BaCaZnP2 in Cmc2_1, no. 36 by ML-r2SCAN+rVV10 shifted to the HSE06 gap -> long-wavelength birefringence 0.063